Surrogate-model predictions for real and hypothetical materials:

We ran ML-r2SCAN+rVV10 on P63/mmc Os(0001) on P-3m1 SrMg2As2(0001) and found that its dipole potential step across the interface is 2.69 eV.
When SrLaMnWO6 (space group I-4) is calculated with ML-r2SCAN+U, the A^U is 0.212.
When RhCd₃NaO₆ (space group R3̄c) is calculated with ML-r2SCAN, the atomisation energy per atom is 3.65 eV per atom.
We ran ML-r2SCAN+rVV10 shifted to the HSE06 gap on ISbCl6 (space group P-1) and found that its optical birefringence at 589 nm is 0.49.
We ran ML-r2SCAN on Ag₈Fe₃Se₉ (space group I4/mmm) and found that its min(E_non-FM) − E_FM is -231 meV per magnetic atom.
When Au₂Ag₅Ba₄ (space group P2/m) is calculated with ML-r2SCAN, the mean imaginary part of the interband dielectric function from 800 to 2500 nm is 25.0.
We ran ML-r2SCAN+rVV10 shifted to the HSE06 gap on KTlSn2Cl6 (space group R3) and found that its ideal solar cell efficiency for a 0.5 μm thick absorber with direct absorption only is 0.1 %.
We ran ML-r2SCAN+rVV10 on Mg₆TiF₁₆ (space group C2/c) and found that its vib. free energy (50 K) is 61.2 meV/atom.
We ran ML-HSE06 on BaFe8Al7Te8O48 (space group P1) and found that its magnetization is 0.025 T.
We ran ML-r2SCAN on ZnCu₃Ba (space group Imma) and found that its Im ε_inter at ħω = 5 eV is 4.09.
When CdLi₂GeSeO₃ (space group Cm) is calculated with ML-r2SCAN, the effective mass of the electron polaron is 0.391 m_e.
We ran ML-r2SCAN+rVV10 on Hf₈YbGeTe₈Se₃₂ (space group P6₃mc) and found that its Im ε_inter at ħω = 3 eV is 9.0.
We ran ML-r2SCAN on KTlMnF6 (space group C2) and found that its ΔE to next VB (same spin) is 0.485 eV.
When ordered Ti₁.₅Zr₁.₅In (space group Pmmm) is calculated with ML-r2SCAN, the A^U is 1.06.
When Cu2ZnTe3 (space group Cc) is calculated with ML-r2SCAN+rVV10, the spin polarization P of the electric current is 17 %.
When Zr5Ir4Ag (space group P4/mmm) is calculated with ML-r2SCAN, the mass per unit volume is 12.1 g/cm^3.
When ZnRh₃Zr₂ (space group P3̄m1) is calculated with ML-r2SCAN, the solar absorptance at zero transmittance is 48.2 %.
We ran ML-r2SCAN on Zr₉Fe₆As₈P₄Pd₆ (space group P1) and found that its elastic stiffness C44 is 67.3 GPa.
We ran ML-r2SCAN+rVV10 on Na5SiAs3 (space group P21/c) and found that its largest gap in the vibrational density of states (VDOS) is 90 cm-1.
When CaEu₃Y₂Ge₆Pt₈ (space group P4̄m2) is calculated with ML-r2SCAN, the elastic stiffness C33 is 165 GPa.
We ran ML-r2SCAN shifted to the HSE06 gap on BiRhGe₃O₉ (space group P2₁2₁2₁) and found that its ideal solar cell efficiency for a 0.5 μm thick absorber with direct absorption only is 0.4 %.
When Na3Sr3AlP4 (space group P63mc) is calculated with ML-r2SCAN+rVV10 shifted to the HSE06 gap, the lowest photon energy with direct absorption coefficient α_dir ≥ 1 μm⁻¹ is 2.01 eV.
We ran ML-r2SCAN on SnZn₁₁Ca (space group C2/m) and found that its Im ε_inter at ħω = 3 eV is 11.6.
When Ag₅Sb₁₀Pt₃Au₆ (space group C2/m) is calculated with ML-r2SCAN, the optical dielectric constant (imaginary part, 633 nm) is 23.1.
When AgZr₄Si₄ (space group C2/m) is calculated with ML-r2SCAN, the bare intraband plasma frequency ħω_p is 2.98 eV.
We ran ML-r2SCAN on Ni3Cu (space group Pmm2) and found that its mean imaginary part of the interband dielectric function from 800 to 2500 nm is 40.9.
We ran ML-r2SCAN on Cr₅Al₃MnSi₅ (space group R3) and found that its maximum on-site magnetic moment is 2.16 Bohr magnetons.
We ran ML-r2SCAN+U shifted to the HSE06 gap on SrCoO3 (space group C2221) and found that its lowest photon energy with direct absorption coefficient α_dir ≥ 1 μm⁻¹ is 2.32 eV.
We ran ML-r2SCAN on TlI₃O₈ (space group P2₁/m) (T/K = 300) and found that its median phonon mean free path for heat conduction is 6.1 nm.
When Ag₂BaTeAs (space group P4/nmm) is calculated with ML-r2SCAN+rVV10, the v_F,rms is 6.72 ×10⁵ m/s.
We ran ML-r2SCAN on Rh₂Pt₈IrIn₆Sc₂ (space group P6₃/mmc) and found that its bandwidth of hyperbolic dispersion is 0.000 eV.
We ran ML-DD-r2SCANH with spin-orbit coupling on CrZrO₅ (space group C2/c) and found that its E_g^dir − E_g (DD-r2SCANH) is 0.026 eV.